None of the values below was calculated or measured; each is a machine-learned estimate of what the named method would yield. Some random noise has been added.

For a system consisting of an interface holding a sheet density of 3.0e14 B atoms per cm² between Rh(111) and Hf-ended SrHfO3(101) (orthorhombic perovskite structure) (remark: not checked against measurements), the surrogate r2SCAN work of separation (relaxed separated slabs minus the joined interface, per unit area, with the impurity on its preferred side) is about 1.7 J/m2.
The value we adopt for the surrogate r2SCAN interfacial work of separation (both surfaces relaxed, impurity retained by the one that binds it more strongly) of A-type sesquioxide-type La2O3(0001) covered first with 1.14 ML of Ti and then with Bi(0001) (remark: not checked against measurements) is 0.89 J/m².
Density functional theory with surrogate r2SCAN puts the interfacial work of separation (both surfaces relaxed, impurity retained by the one that binds it more strongly) for the W(110)/CrB-type NbB(010) junction incorporating F at 7.2 atoms per nm² (remark: not checked against measurements) at 1.37 J/m2.
For the work of adhesion (energy per area to part the interface into relaxed surfaces, leaving the impurity where the energy is lower) of Ru(0001) on γ-LiAlO2-type LiAlO2(100) with 1.4e15 S atoms per square centimetre trapped beneath the film (remark: this method failed a lab check: a work of adhesion's change between two substrates), surrogate r2SCAN+rVV10 yields 0.44 J/m2.
Density functional theory with surrogate r2SCAN puts the work of separation for an overlayer of Cu(001) on SnO(001) (litharge structure) with Si at an areal density of 8.7 nm^-2 at the buried interface (remark: not checked against measurements) at about 0.5 J/m².
We consider W(110) bonded to Ti5Si3(10-10) (Mn5Si3 structure) with 13.2 atoms/nm² of O in between (remark: this method has passed no lab check, and failed one on pairs that react), for which the surrogate r2SCAN+rVV10 interfacial work of separation (both surfaces relaxed, impurity retained by the one that binds it more strongly) is 1.46 J/m².
Evaluating the work of adhesion (energy per area to part the interface into relaxed surfaces, leaving the impurity where the energy is lower) for W(110) on LaScO3(100) (orthorhombic perovskite structure) with B impurities at 1.1e15 cm⁻² between them (remark: this method failed a lab check: a work of adhesion's change between two substrates) with surrogate r2SCAN+rVV10 gives 2.2 J/m2.
The short answer is that the surrogate r2SCAN+rVV10 work of separation for Cr(110) on Fe2P-type Pd2Si(11-21) with 8.5e14 H atoms per square centimetre trapped beneath the film (remark: this method has passed no lab check, and failed one on pairs that react) is about 2.46 J/m².
In the surrogate r2SCAN+rVV10 description of HfO2(110) (polar orthorhombic hafnia structure) covered first with Cl at a coverage of 0.15 ML and then with TiAl(101) (remark: this method failed a lab check: a work of adhesion's change between two substrates), the relaxed film-substrate work of separation is 0.8 J/m².
Turning to Mo-ended Mo2B(001) (CuAl2 structure) coated with W(110), with Cr at a dose of 8.2e14 cm^-2 at the boundary (remark: not checked against measurements), the surrogate r2SCAN work of separation amounts to 4.58 J/m2.
In this work, the relaxed separation energy per unit area for the Cr(110)/rock salt-type VN(110) interface after the addition of C at 1/2 monolayer coverage (remark: not checked against measurements) at the surrogate r2SCAN level is about 2.8 J/m2.
Within surrogate r2SCAN+rVV10, the work of separation (relaxed, with the impurity staying on whichever surface gives the lower energy) for the Tl(0001)/rock salt-type ZrC(001) boundary decorated with Cl at 13.2 atoms per nm² (remark: this method has passed no lab check, and failed one on pairs that react) comes to 0.7 J/m2.
For a system consisting of Ag(001) in contact with Ti-ended Ti2SC(0001) (211 MAX structure) across an interface containing N at an areal density of 10.7 nm^-2 (remark: not checked against measurements), the surrogate r2SCAN relaxed adhesion energy (work per area to split the interface, minimized over which surface keeps the impurity) is 1.1 J/m².
The work of separation (relaxed separated slabs minus the joined interface, per unit area, with the impurity on its preferred side) obtained with surrogate r2SCAN+rVV10 for the In(101)/YAlO3(100) (orthorhombic perovskite structure) interface with a sheet density of 1.2e15 F atoms per cm² (remark: this method failed a lab check: a work of adhesion's change between two substrates) is 1.9 J/m².
